All results below come from a machine-learned surrogate that estimates what the named method would give; none is a calculation or measurement. Some random noise has been added.

Evaluating the complex binding energy (sum of the two neutral formation energies minus that of the neutral pair) for a defect pair in Ge with the Si_Ge substitutional defect next to substitutional F on the Ge site with ML-HSE06 gives 0.7 eV.
Checked the ML-r2SCAN relaxed separation work (lower of the values for leaving the impurity on the film or on the substrate) for Fe(110) in contact with CuAl2-type Ni2B(101) across an interface containing 7.9 atoms/nm² of S (remark: not checked against measurements) and got about 1.5 J/m².
In the case of one Zr atom in an interstitial position and the Zn interstitial on neighbouring sites in fluorite CeO2, the pair binding energy (neutral charge states, negative if unbound) from ML-HSE06 is 0.5 eV.
Q: What is the ML-HSE06 defect-pair binding energy (all species neutral, positive for attraction) for a defect pair in monolayer WSe2 with an extra vanadium atom on the monolayer next to the Se monovacancy? A: 2.8 eV.
